ML estimates (not calculations):

We ran ML-r2SCAN+rVV10 on the (100) surface of BaPdSb in F$\bar{4}$3m, #216 and found that its work function φ is 3.3 eV.
When the (111) surface of HgBe4S2Se in P2/m is calculated with ML-r2SCAN+rVV10, the work function φ is 4.3 eV.